Estimated by a model fitted to DFT

estimated r2SCAN+rVV10 gives the Cu(110) [Fm$\bar{3}$m]/Cu$_{3}$TaTe$_{4}$(110) [P$\bar{4}$3m] interface (remark: this method failed a lab check: work of separation) a work of separation per unit area of 1.09 J m-2.

estimated r2SCAN+rVV10 gives the Er(0001) [P6$_{3}$/mmc]/YbSi$_{2}$(11$\bar{2}$0) [P6/mmm] interface a work of separation per unit area of 2.54 J m-2.

estimated r2SCAN+rVV10 gives I4/m Ti4O5(101) on R-3m TlBiTe2(0001) (remark: this method failed a lab check: work of separation) a work of separation per unit area of 1.64 J m-2.

estimated r2SCAN+rVV10 gives Pd(111) bonded to Bi$_{2}$O$_{3}$($\bar{1}$01) (bismite type) (remark: this method failed a lab check: a work of adhesion's change between two substrates) an interface separation energy of 1.2 J m-2.